Compound, Symmetry, System, Method, Remark, Result
rhombohedral LiTaO3, No. 161, Co dopant on a Ta site (CoTa), ML-HSE06, further charges may be stable, E_c − ε(1-/0) 3.84 eV
tetragonal Nb6CrRu, No. 139, -, ML-r²SCAN, -, elastic stiffness C11 302 GPa
monoclinic ZrCrS4, No. 12, -, ML-r²SCAN+rVV10, -, transverse sound velocity 2.39 km/s
triclinic Gd2ScAuO6, No. 2, -, ML-HSE06, -, estimated minimum vertical gap between the valence and conduction bands 3.50 eV
NdNiAs2SeS4, P212121, -, ML-r²SCAN, -, frequency of the highest polar LO mode 389 cm⁻¹
K2AmBr6, I4/mmm, -, ML-r²SCAN+rVV10 shifted to the HSE06 gap, -, absorption threshold for vertical transitions at α = 10 μm⁻¹ 1.51 eV
tetragonal Cs2AuBi, No. 84, -, ML-r²SCAN, -, estimated lowest direct energy gap with spin–orbit effects 1.17 eV
K3AlS3, P21/c, -, ML-r²SCAN+rVV10, -, F_vib including zero-point energy at 200 K 8.5 meV atom⁻¹